Neural-network predictions for real and hypothetical materials (not first-principles results)

We ran ML-DFT (r2SCAN) on amorphous SiO2/HfO2 with an oxide layer of 75% Pr and 25% Sc (remark: a learned potential made the glass; this method failed a lab check; the HfO2 is largely crystalline) and found that its Vth change is -0.518 V. We ran ML-DFT (r2SCAN) on cubic C₆Fe₂₁Mo₂ in No. 225 and found that its plasma frequency is 2.32 eV. When amorphous Hf62Na38 oxynitride with 22% N is calculated with ML-r2SCAN with HSE06's shift (remark: a learned potential made the glass; this method failed a lab check), the estimated Tauc-plot optical bandgap is 3.92 eV. We ran ML-HSEsol on monoclinic Al₂NaO₆P in No. 15 and found that its ε(0) is 5.72.